Estimates, from a fitted model

Columns: ML-estimated lattice constant c [Å]; ML-estimated formation enthalpy [eV per atom]; ML-estimated melting temperature [K]
Sc2B5F21 (P41212), 11.23 -3.41 532
LiH7RuC2 (P63/mmc), 7.66 -0.20 581
Br3KNi (No. 194), 6.68 -1.25 914
YbMg4 (P63/mmc), 8.14 -0.09 913